These calculated values have been blurred a little, so none is exact

HfZrO4 (Pc), vacant Hf site beside Ta substituting for Hf, an ordered alloy / approximate HSE06 / energy of the -1/-3 transition above the valence band top 2.01 eV